Estimates for ideal, clean interfaces

CaSe(100) on top of Ba$_{2}$MgWO$_{6}$(100)
functional: ML-predicted r2SCAN+rVV10
ideal work of separation: 1.38 J m-2

SmSF(001) on top of Sm$_{2}$O$_{2}$S(01$\bar{1}$1)
functional: ML-predicted r2SCAN+rVV10
ideal work of separation: 0.99 J m-2